According to ML-r2SCAN + spin-orbit coupling, monoclinic AlBiB2F12 [C2/c, monoclinic] has an energy separation of the spin-split conduction bands of 0.0 meV.